Estimates from a network trained on simulations for materials that may not exist (not calculations):

| Compound | Symmetry | Case | Theory | Result |
|---|---|---|---|---|
| Ga$_{3}$Bi$_{2}$B$_{2}$P$_{3}$O$_{18}$ | P2$_{1}$ | - | ML-r2SCAN+rVV10 | elastic modulus (E) 138 GPa |
| Ca$_{24}$Mg$_{36}$Sc$_{5}$ | Cmc2$_{1}$ | - | ML-r2SCAN | mean atomic volume 29.5 Å³ per atom |
| chalcopyrite Ga$_{2}$SbAs | - | - | ML-r2SCAN+rVV10 and r2SCAN | maximum shear piezoelectric response d$_{shear}$ 5.3 pC/N |
| Ba$_{2}$CaIn$_{2}$As$_{4}$ | C2/m | at T = 300 K | ML-r2SCAN+rVV10 | four-phonon share of heat-carrying phonon scattering in per cent 8.0 |
| CaSc$_{12}$Tl$_{2}$S$_{20}$ | Fddd | - | ML-r2SCAN | polaronic hole mass 1.86 m0 |
| OZn$_{4}$ | I4/m | - | ML-r2SCAN | Poisson ratio (ν) 0.370 |
| Ga$_{8}$Rh$_{2}$Sn | Immm | - | ML-r2SCAN | imaginary dielectric function ε$_{2}$ (interband only) at 1 eV 52.1 |
| Y3Al9Ag2Mo4Au4 | Pmn21 | - | ML-r2SCAN | electrical resistivity times electron MFP 34.7 ×10⁻¹⁶ Ω m² |
| MnFeAsO$_{6}$ | P4$_{2}$nm | - | ML-r2SCAN+U | ω$_{max}$ 795 1/cm |
| Ge$_{8}$Bi$_{3}$Pt$_{21}$ | Cccm | - | ML-r2SCAN | imaginary dielectric function ε$_{2}$ (interband only) at 1 eV 38.0 |
| ZnGa$_{4}$Se$_{5}$ | P$\bar{3}$m1 | - | ML-r2SCAN+rVV10 | cohesive energy with SOC 3.29 eV atom⁻¹ |
| Cs$_{2}$MoBr$_{6}$ | Fm$\bar{3}$m | - | ML-r2SCAN | saturation magnetization 0.070 T |